# ML estimates for materials that may not exist (not simulated directly)

Calculations on amorphous Al75Si13Ca12 oxynitride with 50% N with ML-r2SCAN+rVV10 (remark: a learned potential made the glass) yield a formation energy per atom of -2.23 eV/atom.
With ML-HSE06 with spin–orbit coupling, we obtain for SiGe (90.625% Ge)/AlAsP (75% P) grown on Si0.03125Ge0.96875(001) (remark: this method failed a lab check) a CBO (AlAs0.25P0.75 relative to Si0.09375Ge0.90625) of -0.39 eV.